Figure 3. Structure of GaAuO₃ [R3̄c, No. 167], whose ML-estimated stiffness coefficient C11 is 266 gigapascals.
fwiw the ML-estimated elastic constant c11 of Ba₀.₀₃Pb₀.₉₇S is 150 GPa